Every entry in this file is a machine-learned estimate of what the listed functional would return, not a calculated or measured result. Some random noise has been added.

In the ML-HSE06 description of the complex formed when an interstitial Hf atom joins the dopant-decorated vacancy S2V in silicon (remark: all defects neutral), the binding energy of the added interstitial is about 2.7 eV.
Checked the ML-r2SCAN relaxed film-substrate work of separation for an interface holding C at a dose of 4.4e14 cm^-2 between Cu(001) and pseudobrookite-type Ta3N5(110) (remark: not checked against measurements) and got 0.96 J/m2.
Next is Sc at a site normally held by Si directly beside the Mn-on-Si substitution in Si (remark: all defects neutral), where ML-HSE06 puts the defect-pair binding energy at 2.11 eV.
We report the ML-HSE06 neutral-state binding energy for As substituting for O immediately neighbouring Zr on the Hf sublattice in HfSiO4 (I41/amd) as -0.1 eV.
As for the Ag(001)/fluorite-type CaF2(111) interface after the addition of 7.9 atoms/nm² of Cr (remark: not checked against measurements), the relaxed adhesion energy (work per area to split the interface, minimized over which surface keeps the impurity) with ML-r2SCAN comes out at 0.5 J/m².
For an interface holding Al at 1/3 monolayer coverage between Cu(111) and HfO2(111) (baddeleyite structure) (remark: this method failed a lab check: a work of adhesion's change between two substrates), the separation energy per unit area (after relaxation, impurity kept on the side that minimizes the energy) at the ML-r2SCAN+rVV10 level of theory is about 1.19 J/m².
Going by ML-HSE06, the trapping energy (energy released when the neutral cluster binds one more neutral interstitial) for a vacancy decorated with three Ge on adjacent substitutional sites in Si (Fd-3m) with the C interstitial attached should be 5.27 eV.
The predicted interfacial segregation energy (energy at the preferred interface site, taking the semiconductor interior as zero) for the Ru_i defect at the plane of contact between NiGe and Si(001) (remark: an idealized interface), using ML-r2SCAN, is about -2.02 eV.
In the ML-r2SCAN description of NiAl(110) on TiC(110) (rock salt structure) with 7.6e14 atoms/cm² of S between them (remark: not checked against measurements), the interfacial work of separation is 0.85 J/m2.
ML-r2SCAN segregation energy (final minus initial energy as the dopant leaves the semiconductor interior for the best interface site) for Mg (hcp) on Si(110) with one Bi atom in place of a host Si atom at the interface (remark: an idealized interface): -1.39 eV.
